an ML model of a dielectric-dependent hybrid + SOC gives the BiIn0.75Lu0.25O3/LaAl0.5In0.5O3 heterojunction on a (001) KTaO3 substrate (remark: this method failed a lab check) a CBM of the second layer relative to the first layer of 1.64 eV.

an ML model of a dielectric-dependent hybrid + SOC gives the β-Ga2O3/β-Al1.5Ga0.5O3 heterojunction on a (010) β-Ga2O3 substrate (remark: this method failed a lab check) a CBM of the second layer relative to the first layer of 1.46 eV.

an ML model of a dielectric-dependent hybrid + SOC gives the β-AlGaO3/β-Al0.5In0.5GaO3 heterojunction on a (−201) β-Al0.5Ga1.5O3 substrate (remark: this method failed a lab check) a CBM of the second layer relative to the first layer of -0.84 eV.

an ML model of a dielectric-dependent hybrid + SOC predicts that the KNb0.5Sb0.5O3/SrHf0.75Sn0.25O3 heterojunction on a (001) BaSnO3 substrate (remark: this method failed a lab check) has a CBM of the second layer relative to the first layer of 2.39 eV.

an ML model of a dielectric-dependent hybrid + SOC gives the AgTaO3/K0.5Na0.5NbO3 heterojunction on a (001) PrScO3 substrate (remark: this method failed a lab check) a CBM of the second layer relative to the first layer of -0.69 eV.

an ML model of a dielectric-dependent hybrid + SOC gives the LaGaO3/NaTa0.5Sb0.5O3 heterojunction on a (001) PbZr0.25Ti0.75O3 substrate (remark: this method failed a lab check) a CBM of the second layer relative to the first layer of -1.04 eV.

an ML model of a dielectric-dependent hybrid + SOC predicts that KTa0.25Sb0.75O3/KTa0.75Sb0.25O3 on SrHfO3(001) (remark: this method failed a lab check) has a CBM of the second layer relative to the first layer of 1.38 eV.

an ML model of a dielectric-dependent hybrid + SOC predicts that the β-AlIn0.25Ga0.75O3/β-AlIn0.5Ga0.5O3 heterojunction on a (−201) β-Al0.75Ga1.25O3 substrate (remark: this method failed a lab check) has a CBM of the second layer relative to the first layer of -0.39 eV.

an ML model of a dielectric-dependent hybrid + SOC predicts that the K0.5Ag0.5NbO3/CaHfO3 heterojunction on a (001) BaTiO3 substrate (remark: this method failed a lab check) has a CBM of the second layer relative to the first layer of 3.26 eV.

an ML model of a dielectric-dependent hybrid + SOC gives the BaSnO3/Sr0.5Pb0.5ZrO3 heterojunction on a (001) SrTiO3 substrate (remark: this method failed a lab check) a CBM of the second layer relative to the first layer of 2.03 eV.

an ML model of a dielectric-dependent hybrid + SOC predicts that β-Al1.5In0.5O3/β-AlIn0.5Ga0.5O3 on β-Ga2O3(010) (remark: this method failed a lab check) has a CBM of the second layer relative to the first layer of -0.79 eV.

an ML model of a dielectric-dependent hybrid + SOC gives the β-AlGaO3/β-Al0.75In0.5Ga0.75O3 heterojunction on a (010) β-Al0.75In0.5Ga0.75O3 substrate (remark: this method failed a lab check) a CBM of the second layer relative to the first layer of -0.98 eV.